LiAlCr2V2O8 (C2221)
functional: ML-r²SCAN+U
largest atom-resolved magnetic moment: 2.46 μ_B

Ba2SnSe3F2 (Pnma)
functional: ML-DFT (r2SCAN)
polaron binding energy E_p (holes): 99 meV